Estimates for ideal, clean interfaces

estimated r2SCAN+rVV10 predicts that cubic YPd3(100) on a cubic CdS(110) substrate (remark: this method failed a lab check: work of separation) has a work of separation of 1.84 J/m^2.
estimated r2SCAN+rVV10 predicts that V(110) bonded to Si-terminated Ti3SiC2(0001) (312 MAX type) (remark: this method has passed no lab check, and failed one on pairs that react) has a work of separation of 4.97 J/m^2.
estimated r2SCAN+rVV10 predicts that cubic HfRu(100) on a rhombohedral AgScO2(01-12) substrate (remark: this method failed a lab check: work of separation) has a work of separation of 3.48 J/m^2.
estimated r2SCAN+rVV10 predicts that ilmenite-type CaSnO3(01-12) on a cubic KZnF3(110) substrate has a work of separation of 1.11 J/m^2.